Calculated results with some random noise added

Within approximate HSE06, one F atom in place of a host O atom paired with one Ge atom in place of a host Al atom at nearest-neighbour distance in alpha-Al2O3 [R-3c] (remark: some electrons of F_O–Ge_Al(-3) may be the host's own) is found to have a (0/-3) level measured from the valence band maximum of 7.3 eV.